Estimates, from a fitted model

# ML-estimated band-gap energy [electron volts]; ML-estimated point of fusion [K]
Pb4Ga3S8Br, 2.14, 1100
FeH9C3, 4.23, 370
GeIrNaS4, 1.81, 1100
ZrCl0.99Br0.01O0.43, 0.74, 1400
K3Fe6ClO10, 1.86, 1400
F6IrTl2, 1.81, 740
Na0.7K0.3Ag2PS4, 2.87, 960
Cu6MoSe8Sn, 1.00, 1100
Au2S5Sr2Zr, 1.74, 1400
K2Ag3Sb2.5As0.5S7, 2.09, 780
RbTbGeSe4, 2.19, 1200
FeOSSr, 1.41, 1700
Cu2ZnSn0.73Si0.27Se4, 1.20, 1100
ScNiBi0.02Sb0.98, 0.24, 1700
Cl3GaO9, 6.68, 440
AgI7K4Mn, 3.47, 710
Cs2SnBr5.47Cl0.53, 2.97, 820
In2Cd4Br3, 1.82, 600
Cs2MgSnTe4, 1.42, 1000
La0.3Se0.7Sb, 0.45, 1200
NaGdTe2, 2.13, 1500
O32TaTi15, 3.33, 2000
LiLu0.5Tm0.5S2, 3.53, 1900
Ca0.94Cd0.06Se, 3.87, 2100